Neural-network predictions for known or invented materials (not calculations).

[ML-r2SCAN+rVV10] Mg2Zr5O12 [P-1]: energy spacing of the two uppermost valence bands = 0.03 eV